These calculated values have been blurred a little, so none is exact.

The table lists the approximate DFT (r2SCAN) binding energy E_b (La_{Hf}⁻¹ + H_{i}⁺¹ -> (La_{Hf}–H_{i})⁰, energy released on pairing) for the H–La complex (H_{i}–La_{Hf}) in tetragonal hafnium silicate (HfSiO4) (I41/amd, tetragonal) as 0.6 eV.
Note on B migration by the interstitial mechanism in InGaZnO4 (P2/m, ordered crystalline, charge +3): migration barrier along [0 1 0] with approximate DFT (r2SCAN) is 1.1 eV.
In the case of Ag hopping between interstitial positions in zinc blende gallium arsenide (F-43m, cubic, 1+ charge state), the energy barrier for three-dimensional migration from approximate DFT (r2SCAN) is 0.26 eV.
Q: What is the approximate DFT (r2SCAN) energy of vacancy formation for diffusion of Rh-site Ag via Rh vacancies in fcc rhodium (Fm-3m, cubic)? A: 1.88 eV.
For GaAs(110) covered by IrGe (remark: this method failed a lab check: a barrier's change between two contacts on one III–V crystal; this method failed a lab check: a barrier's change between two nitrides or other such compounds on Si or Ge), the n-type barrier height expected from approximate r2SCAN with HSE06 band edges is 0.79 eV.
Evaluating the highest transition-state energy among solute hops for diffusion of Al-site Zn via Al vacancies in wurtzite aluminum nitride (P63mc, hexagonal, 4- charge state) (remark: The guest and the vacancy have formal charges of one sign, so they may repel, and be kept together only by the definition) with approximate DFT (r2SCAN) gives 1.2 eV.
Q: What is the approximate DFT (r2SCAN) strongest segregation energy for Si in Ru at 400 K? A: about -0.93 eV.
Note on S on the O site (S_{O}) in beta-gallium oxide: metastable (+1/0) thermodynamic transition level above the valence band edge with approximate PBE0 is about 1.92 eV.
Density functional theory with approximate hybrid DFT (HSE06) puts the (+1/-2) thermodynamic transition level above the valence band edge for N on O's site next to N on O's site in cubic Y2O3 (Ia-3) at about 3.29 eV.
According to approximate hybrid DFT (HSE06), the (+4/+3) thermodynamic transition level above the valence band edge for the S–N complex (S_{O}–N_{O}) in B4 zinc oxide (remark: N_O–S_O(+4) may not be converged; N_O–S_O can rearrange into a lower defect) equals about 0.26 eV.
This section concerns Fm-3m GeTe(100) on P42/mnm SnO2(100), whose CBO (film relative to the substrate) in approximate r2SCAN+rVV10 with HSE06 band edges is about 1.16 eV.
Evaluating the binding energy E_b (neutral pair from neutral constituents, energy released on pairing) for the N–Ge complex (N_{O}–Ge_{In}) in cubic indium oxide with approximate hybrid DFT (HSE06) gives about 1.8 eV.
Approximate DFT (r2SCAN) predicts the solute-vacancy binding energy (positive = attractive) for In migration by the vacancy mechanism in Ti (P63/mmc, hcp, on Ti's site, paired with a vacancy of Ti) to be 0.17 eV.
[approximate hybrid DFT (HSE06)] The metastable acceptor ionization energy (0/-1) for the O self-interstitial (O_{i}) in alpha-alumina is about 4.4 eV.
Using approximate hybrid DFT (HSE06), we find that the (+6/+4) thermodynamic transition level above the valence band edge for C on the O site (C_{O}) in monoclinic ordered Hf0.5Zr0.5O2 (Pc, monoclinic, an ordered alloy) (remark: the host may rearrange around C_O(+6); C_O(+6) may not be converged; the host may rearrange around C_O(+4)) is 2.24 eV.
